Values estimated by a neural network (not simulated directly).

compound; symmetry; method; reflectance (650 nm) [%]
monoclinic Al1 Bi1 Se2; C2/c; ML-r2SCAN+rVV10; 34.3
tetragonal Cr2 Mn3 Nb6 Si10; I-42m; ML-r2SCAN; 52.2
Sc2CdBi; Amm2; ML-r2SCAN; 44.7
tetragonal Mg2 Mn7 Mo6 Y1; I4/mmm; ML-r2SCAN; 57.8
TmHfZrAgC; Ima2; ML-r2SCAN; 47.8
orthorhombic Al1 Au1 Y1; Pnma; ML-r2SCAN; 56.5
tetragonal Ca1 La2 Sn2; P4/mbm; ML-r2SCAN; 47.8
CaMg3Zn8; R3m; ML-r2SCAN; 76.6
Ba3Ag2In; P4/mmm; ML-r2SCAN; 42.2
Zr3Mg2AuAl3; P-62m; ML-r2SCAN; 55.1
Sc3TaTc4; I4/mmm; ML-r2SCAN; 44.4
trigonal Mg5 Ni5 Rh6 Ru4; P3; ML-r2SCAN; 68.4
ScIrCu; P-62m; ML-r2SCAN; 57.2
tetragonal Al1 Ba1 N1 Ta2; P4/mmm; ML-r2SCAN; 49.4
monoclinic Ba2 Fe2 Mg3; C2/m; ML-r2SCAN; 55.1
AuTiS2; P63/mmc; ML-r2SCAN; 36.1
rhombohedral Ag1 Hf2 La4 Rh1; R-3m; ML-r2SCAN; 61.0
hexagonal Mg1 Zn2; P6/mmm; ML-r2SCAN; 80.4
orthorhombic Hf1 Pd4 Sc1 Si2; Amm2; ML-r2SCAN; 49.5
orthorhombic Ge1 Os5 P2; Immm; ML-r2SCAN; 49.7
tetragonal Co5 Ir13 Mn2; I4/mmm; ML-r2SCAN; 72.1
Ag8F2In; C2/m; ML-r2SCAN; 73.6
La7Fe15Ir17; Pm; ML-r2SCAN; 59.8
tetragonal Ag2 Mg1 Zr3; P4/mmm; ML-r2SCAN; 59.5